Crystal & Theory & Remark & Interface separation energy [J/m^2] \\
\hline
MgSb$_2$O$_6$(100) on top of rhombohedral Al$_2$O$_3$(0001) & ML-r²SCAN+rVV10 & this method failed a lab check & 0.93 \\
V$_3$Si(111) on top of V$_2$AlC(10$\bar{1}$0), lattice match 3 & ML-r²SCAN+rVV10 & this method failed a lab check & 3.34 \\
ZrSi(001) on top of Sr$_3$P$_2$O$_8$(0001) & ML-r²SCAN+rVV10 & this method failed a lab check & 0.77 \\
orthorhombic CsPbBr$_3$(010) on top of Cs$_2$HgO$_2$(001) & ML-r²SCAN+rVV10 & this method failed a lab check & 0.48 \\
Fd-3m YPt2(110) on Pnma PdGe(011) & ML-r²SCAN+rVV10 & this method failed a lab check & 2.85 \\
Fm-3m Au(110) on Immm Li2PdO2(001) & ML-r²SCAN+rVV10 & this method failed a lab check & 0.89 \\
Nb$_3$Te(110) on top of Ru(0001) & ML-r²SCAN+rVV10 & this method failed a lab check & 4.91 \\
Cu$_2$CdSnS$_4$(103) on top of MgGeN$_2$(010) & ML-r²SCAN+rVV10 & this method failed a lab check & 1.12 \\
MoP(10$\bar{1}$0) on top of Al(110) & ML-r²SCAN+rVV10 & this method failed a lab check & 2.22 \\
trigonal SiO$_2$(10$\bar{1}$0) on top of Pd$_3$Sn(100) & ML-r²SCAN+rVV10 & this method failed a lab check & 2.49 \\
P-3m1 CaZn2As2(0001) on I-42m Cu2HgGeS4(001) & ML-r²SCAN+rVV10 & this method failed a lab check & 0.78 \\
HfTe$_3$(001) on top of ScNiSb(100) & ML-r²SCAN+rVV10 & this method failed a lab check & 1.21 \\
WN(10$\bar{1}$0) on top of SrN$_6$(011) & ML-r²SCAN+rVV10 & this method failed a lab check & 0.64 \\
Fm-3m HfC(100) on P-3m1 SrMg2N2(10-11) & ML-r²SCAN+rVV10 & this method failed a lab check & 1.15 \\
I4/mcm Ta2Ni(110) on Cmc21 BaZnF4(110) & ML-r²SCAN+rVV10 & this method failed a lab check & 1.90 \\
YAg(110) on top of BaAgP(10$\bar{1}$2) & ML-r²SCAN+rVV10 & this method failed a lab check & 1.59 \\
P4/mmm Sr2Nb5O9(001) on Fm-3m AgCl(100) & ML-r²SCAN+rVV10 & this method failed a lab check & 1.27 \\
TiPtGe(100) on top of SrTiO$_3$(100) & ML-r²SCAN+rVV10 & this method failed a lab check & 1.75 \\
hexagonal C(0001) on top of BeAl$_2$O$_4$(100) & ML-r²SCAN+rVV10 & this method failed a lab check & 0.47 \\
SrCu$_2$O$_2$(100) on top of TaON(100) & ML-r²SCAN+rVV10 & this method failed a lab check & 1.15 \\
CaAg(010) on top of Zn$_2$SnO$_4$(001) [spinel (100)] & ML-r²SCAN+rVV10 & this method failed a lab check & 2.40 \\
V$_3$Ge(110) on top of CdZnTe$_2$(100) [zincblende (110)], lattice match 3 & ML-r²SCAN+rVV10 & this method failed a lab check & 2.41 \\
Pm-3m NiAl(110) on P4/nmm LaSF(001) & ML-r²SCAN+rVV10 & this method failed a lab check & 0.91 \\
MnPd(001) on top of SnTe(100) & ML-r²SCAN+rVV10 & this method failed a lab check & 1.75 \\